Estimates only: a machine-learned model predicted what each named method would give, and no value below is a calculation or measurement. Some random noise has been added.

Q: What is the surrogate HSE06 complex binding energy for neutral defects (> 0 is attractive) for Ru on Zn's site next to interstitial Al in zinc-blende ZnS (F-43m)? A: 3.4 eV.
The table lists the surrogate r2SCAN relaxed film-substrate work of separation for Zn(0001) deposited over 2.8 atoms of H per square nanometre on MoSi2(110) (molybdenum disilicide structure) (remark: not checked against measurements) as 1.2 J/m2.
Checked the surrogate r2SCAN+rVV10 work of separation (relaxed separated slabs minus the joined interface, per unit area, with the impurity on its preferred side) for Ir(111) bonded to CeO2(111) (fluorite structure) with a sheet density of 1.1e15 C atoms per cm² in between (remark: this method failed a lab check: a work of adhesion's change between two substrates) and got 1.8 J/m2.
Surrogate HSE06 | the O_Sb–H_Sb center in GaSb-I | binding energy (positive if they attract) (between neutral defects) | 1.4 eV
We report the surrogate r2SCAN interfacial segregation energy (energy at the preferred interface site, taking the semiconductor interior as zero) for the Sc interstitial at the interface of Si(100) with an overlayer of PtGe (remark: an idealized interface) as about -3.0 eV.
